Surrogate-model predictions

rock salt-structured tantalum carbide (001) with a barium(110) overlayer
functional: ML-r2SCAN+rVV10
remark: this method has passed no lab check, and failed one on pairs that react
interfacial cleavage energy: 1.4 J/m2

Mo-terminated A15-structured trimolybdenum silicide (110) with an aluminum(111) overlayer
functional: ML-r2SCAN+rVV10
remark: this method has passed no lab check, and failed one on pairs that react
interfacial cleavage energy: 4.2 J/m2

boron arsenide (111)A/SrZn2P2(0001)
functional: ML-r2SCAN+rVV10
work of separation (WoS): 0.6 J/m2

C2/m CuAl(11-2) on I-42m Cu2ZnGeSe4(101)
functional: ML-r2SCAN+rVV10
remark: this method failed a lab check: work of separation
work of separation (WoS): 1.6 J/m2

F-43m CdS(110) on F-43m CuI(100)
functional: ML-r2SCAN+rVV10
work of separation (WoS): 0.4 J/m2

carbon(110) (diamond type) with a platinum(111) overlayer
functional: ML-r2SCAN+rVV10
remark: this method failed its lab check
interfacial cleavage energy: 4.2 J/m2

magnesium antimonide (10-11)/germanium selenide (100)
functional: ML-r2SCAN+rVV10
work of separation (WoS): 0.5 J/m2

Pm-3m Fe4N(110) on Fd-3m La2Zr2O7(110)
functional: ML-r2SCAN+rVV10
remark: this method failed a lab check: work of separation
work of separation (WoS): 1.3 J/m2